Values estimated by a neural network for real and hypothetical materials:

Task: estimate the ML-r²SCAN result for Mn6Nb3VFe2W6 in P1.
Answer: B0 185 GPa

Q: What does ML-r²SCAN give for Cd4S7 in R3?
A: The B0 is 54 GPa.